LaCaMo$_{2}$O$_{8}$ (space group #82) | ML-r2SCAN+U | effective electron mass in the c direction 10.1 m_e
LiMg$_{2}$NSe (space group #61) | ML-r²SCAN | effective electron mass in the c direction 0.29 m_e
K$_{2}$CuAlP$_{2}$ (space group #115) | ML-r2SCAN+rVV10 | effective electron mass in the c direction 1.23 m_e
Ba$_{3}$Y$_{4}$O$_{9}$ (space group #155) | ML-r²SCAN | effective electron mass in the c direction 0.58 m_e
Nb$_{2}$TeSBr$_{2}$ (space group #44) | ML-r²SCAN | effective electron mass in the c direction 2.08 m_e
C$_{4}$H$_{2}$Cl$_{2}$N$_{2}$S (space group #14) | ML-r2SCAN+rVV10 | effective electron mass in the c direction 4.3 m_e
Tl$_{3}$Ca$_{2}$Br$_{3}$Cl$_{4}$ (space group #71) | ML-r2SCAN+rVV10 | effective electron mass in the c direction 1.39 m_e
CsPrS$_{2}$ (space group #166) | ML-r2SCAN+rVV10 | effective electron mass in the c direction 0.56 m_e
OH$_{4}$YbCl$_{3}$ (space group #146) | ML-r²SCAN | effective electron mass in the c direction 5.7 m_e
FrNa2BSe3 (space group Pmmn) | ML-r2SCAN+rVV10 | effective electron mass in the c direction 1.40 m_e
Sr2LuGaSe5 (space group Cmc21) | ML-r2SCAN+rVV10 | effective electron mass in the c direction 0.33 m_e
Ag$_{2}$WSe$_{2}$S$_{2}$ (space group #62) | ML-r2SCAN+rVV10 | effective electron mass in the c direction 2.63 m_e
Sr$_{3}$Tm$_{4}$S$_{9}$ (space group #155) | ML-r²SCAN | effective electron mass in the c direction 0.75 m_e
CaB$_{2}$O$_{4}$ (space group #74) | ML-r²SCAN | effective electron mass in the c direction 0.68 m_e
CdMnInCl$_{5}$ (space group #9) | ML-r2SCAN+U+rVV10 | effective electron mass in the c direction 1.05 m_e
Rb3VO3S (space group R3c) | ML-r²SCAN | effective electron mass in the c direction 7.6 m_e
BaAg$_{2}$GeTe$_{2}$S$_{2}$ (space group #5) | ML-r2SCAN+rVV10 | effective electron mass in the c direction 0.33 m_e
CuInHfSe$_{2}$S (space group #63) | ML-r²SCAN | effective electron mass in the c direction 1.15 m_e
SrGeS2 (space group P63/mmc) | ML-r2SCAN+rVV10 | effective electron mass in the c direction 0.91 m_e
CsLaCdBr$_{6}$ (space group #2) | ML-r2SCAN+rVV10 | effective electron mass in the c direction 2.79 m_e
RuNb$_{2}$O$_{6}$ (space group #19) | ML-r2SCAN+U | effective electron mass in the c direction 2.9 m_e
Rb3In3RhO8 (space group R-3m) | ML-r²SCAN | effective electron mass in the c direction 5.8 m_e
CsKHfB$_{2}$O$_{6}$ (space group #166) | ML-r²SCAN | effective electron mass in the c direction 1.00 m_e
CaBe$_{2}$ZnTe$_{4}$ (space group #121) | ML-r2SCAN+rVV10 | effective electron mass in the c direction 0.61 m_e